Estimated by a model fitted to DFT

surrogate r2SCAN+rVV10 predicts that a cubic ZrIr3(111)/tetragonal SeO2(100) stack (remark: this method failed a lab check: work of separation) has an interfacial work of separation of 1.79 J/m^2. surrogate r2SCAN+rVV10 predicts that a hexagonal Ru(10-11)/hexagonal MnAs(10-11) stack has an interfacial work of separation of 3.56 J/m^2.